Estimated by a model fitted to DFT

* monoclinic ordered Hf0.5Zr0.5O2 (Pc, monoclinic), magnesium–rhenium complex (Mg_Hf–Re_Zr), an ordered alloy: ML-estimated HSE binding energy (positive if they attract) (between neutral defects) 5.18 eV
* m-ZrO2, carbon–molybdenum complex (C_O–Mo_Zr): ML-estimated HSE binding energy (positive if they attract) (between neutral defects) 2.68 eV
* rutile SnO2 (P4_2/mnm, tetragonal), antimony–nitrogen complex (Sb_Sn–N_i): ML-estimated HSE binding energy (positive if they attract) (Sb_Sn(+1) + N_i(+1) → Sb_Sn–N_i(+2)) -0.34 eV
* As1 Ga1, phosphorus–tellurium complex (P_Ga–Te_As): surrogate HSE binding energy (positive if they attract) (between neutral defects) 0.62 eV
* molybdenite (MoS2) (P6_3/mmc, hexagonal), beryllium–phosphorus complex (Be_Mo–P_S): surrogate HSE binding energy (positive if they attract) (between neutral defects) 1.36 eV
* β-Ga2O3 (C2/m), Si on Ga's site next to interstitial Fe: ML-HSE binding energy (positive if they attract) (Fermi level at mid-gap) -0.51 eV
* alpha-Al2O3 (R-3c, rhombohedral), arsenic–lithium complex (As_O–Li_Al): estimated HSE binding energy (positive if they attract) (Fermi level at mid-gap) 0.04 eV
* 4H-SiC (P63mc), Se on Si's site next to interstitial H: surrogate HSE binding energy (positive if they attract) (between neutral defects) 1.94 eV
* α-quartz SiO2, nitrogen–copper complex (N_O–Cu_i): surrogate HSE binding energy (positive if they attract) (Fermi level at the valence band's top) -0.63 eV
* C (Fd-3m), O on C's site next to interstitial F: ML-HSE binding energy (positive if they attract) (Fermi level at the valence band's top) 5.27 eV
* Ga1 N1, silver–manganese complex (Ag_Ga–Mn_Ga): ML-predicted HSE binding energy (positive if they attract) (Ag_Ga(-1) + Mn_Ga(0) → Ag_Ga–Mn_Ga(-1)) 0.7 eV
* cubic Y2O3 (Ia-3), Mn on Y's site next to Zn on Y's site: ML-HSE binding energy (positive if they attract) (Mn_Y(+1) + Zn_Y(0) → Mn_Y–Zn_Y(+1)) 0.7 eV
* rhombohedral LaAlO3, boron–hafnium complex (B_La–Hf_Al): estimated HSE binding energy (positive if they attract) (B_La(0) + Hf_Al(+1) → B_La–Hf_Al(+1)) 0.55 eV
* Mg1 O1, arsenic–boron complex (As_Mg–B_Mg): surrogate HSE binding energy (positive if they attract) (As_Mg(-1) + B_Mg(+1) → As_Mg–B_Mg(0)) 2.16 eV
* wurtzite ZnO (P63mc), Ag on Zn's site next to Hf on Zn's site: ML-HSE binding energy (positive if they attract) (Ag_Zn(-1) + Hf_Zn(+2) → Ag_Zn–Hf_Zn(+1)) 1.06 eV
* diamond cubic Si (Fd-3m), Sb on Si's site next to interstitial K: ML-estimated HSE binding energy (positive if they attract) (Sb_Si(+1) + K_i(+1) + 2 e⁻ → Sb_Si–K_i(0)) -0.12 eV
* Ga1 P1, strontium–zinc complex (Sr_Ga–Zn_Ga): surrogate HSE binding energy (positive if they attract) (Sr_Ga(0) + Zn_Ga(-1) → Sr_Ga–Zn_Ga(-1)) 0.23 eV
* 2H-WS2 (P63/mmc), Re on W's site next to Y on W's site: ML-HSE binding energy (positive if they attract) (Re_W(+1) + Y_W(-1) → Re_W–Y_W(0)) 0.63 eV
* InGaZnO4 (P2/m), Ga on O's site next to O on Ga's site, an ordered alloy: ML-HSE binding energy (positive if they attract) (Ga_O(0) + O_Ga(0) → Ga_O–O_Ga(0)) 4.01 eV
* monoclinic HfO2 (P21/c), Cd on Hf's site next to a vacancy of Hf: ML-estimated HSE binding energy (positive if they attract) (Cd_Hf(-2) + v_Hf(0) → Cd_Hf–v_Hf(-2)) 0.58 eV
* β-Si3N4, calcium–gallium complex (Ca_Si–Ga_Si): surrogate HSE binding energy (positive if they attract) (Ca_Si(+1) + Ga_Si(0) → Ca_Si–Ga_Si(+1)) 0.71 eV
* Al1 N1, tin–zirconium complex (Sn_Al–Zr_Al): ML-predicted HSE binding energy (positive if they attract) (Fermi level at mid-gap) -0.55 eV
* Ga1 Sb1, bromine–vacancy complex (Br_Sb–V_Sb): ML-HSE binding energy (positive if they attract) (between neutral defects) 1 eV
* diamond-cubic Ge (Fd-3m), In on Ge's site next to Zn on Ge's site: surrogate HSE binding energy (positive if they attract) (Fermi level at mid-gap) -0.64 eV